Compound, Space group, Method, Average volume per atom [Å3/atom]
rhombohedral RhCo6, "R-3, No. 148", ML-r²SCAN, 11.4